Machine-learning estimates, not calculations

Crystal; Method; Remark; Work of separation [J/m^2]
tetragonal TaO2(100)/rhombohedral TlBiTe2(0001) interface; estimated r2SCAN+rVV10; this method failed a lab check: work of separation; 0.28
Fm-3m Al(110) on Pm-3m CsPbF3(110); estimated r2SCAN+rVV10; this method failed a lab check: work of separation; 0.84